Rough figures, taken from calculations and perturbed at random

crystal & symmetry & case & functional & remark & result \\
\hline
β-silicon nitride & - & O-Si pair ($\mathrm{O_{N}}$–$\mathrm{Si_{N}}$) & approximate HSE06 hybrid DFT & - & complex binding energy for $\mathrm{O_{N}}^{+}$ + $\mathrm{Si_{N}}^{+}$ -> ($\mathrm{O_{N}}$-$\mathrm{Si_{N}}$)$^{2+}$ (positive means attraction) -0.28 eV \\
beta-gallium(III) oxide & - & C-Ge pair ($\mathrm{C_{O}}$–$\mathrm{Ge_{Ga}}$) & approximate HSE06 hybrid DFT & - & complex binding energy for neutral defects (positive means attraction) 1.81 eV \\
wurtzite gallium nitride & - & Cd-Mn pair ($\mathrm{Cd_{Ga}}$–$\mathrm{Mn_{Ga}}$) & approximate HSE06 hybrid DFT & - & complex binding energy for Fermi level in the middle of the gap (positive means attraction) 0.29 eV \\
diamond cubic silicon & Fd$\bar{3}$m & In-F pair ($\mathrm{In_{Si}}$–$\mathrm{F_{i}}$) & approximate HSE06 hybrid DFT & - & complex binding energy for Fermi level at the conduction band minimum (positive means attraction) -0.14 eV \\
2H-MoS2 & P63/mmc & Cl on S's site next to Se on S's site & approximate HSE06 hybrid DFT & - & complex binding energy for Fermi level in the middle of the gap (positive means attraction) 0.07 eV \\
zinc-blende GaAs & F-43m & In on Ga's site next to Se on As's site & approximate HSE06 hybrid DFT & - & complex binding energy for Fermi level in the middle of the gap (positive means attraction) 0.28 eV \\
m-zirconium dioxide & - & vacancy-H pair ($\mathrm{V_{O}}$–$\mathrm{H_{i}}$) & approximate HSE06 hybrid DFT & - & complex binding energy for $\mathrm{V_{O}}^{2+}$ + $\mathrm{H_{i}}^{+}$ -> ($\mathrm{V_{O}}$-$\mathrm{H_{i}}$)$^{3+}$ (positive means attraction) -0.34 eV \\
zincblende Si$_{0.5}$Ge$_{0.5}$ & - & As-C pair ($\mathrm{As_{Si}}$–$\mathrm{C_{Si}}$), ordered alloy phase & approximate HSE06 hybrid DFT & As_Si–C_Si(+1) can rearrange into a lower defect; C_Si(0) can rearrange into a lower defect & complex binding energy for $\mathrm{As_{Si}}^{+}$ + $\mathrm{C_{Si}}^{0}$ -> ($\mathrm{As_{Si}}$-$\mathrm{C_{Si}}$)$^{+}$ (positive means attraction) -0.04 eV \\